Estimated by a model fitted to DFT

P42/mnm CrO2(100) on Fm-3m BaO(100) by estimated r²SCAN+rVV10 (remark: this method failed a lab check: work of separation) -> work of separation W$_{sep}$ 1 J/m2
orthorhombic AlInN$_{2}$(100) [wurtzite (11-20)] grown on monoclinic BiO$_{2}$(100) by estimated r²SCAN+rVV10 -> work of separation W$_{sep}$ 1.51 J/m2
cubic PrH$_{2}$(111) grown on W(111) (Pm$\bar{3}$n) by estimated r²SCAN+rVV10 -> work of separation W$_{sep}$ 3.23 J/m2
orthorhombic NiSb$_{2}$(110) grown on cubic MgAl$_{2}$O$_{4}$(100) by estimated r²SCAN+rVV10 (remark: this method failed a lab check: work of separation) -> work of separation W$_{sep}$ 1.17 J/m2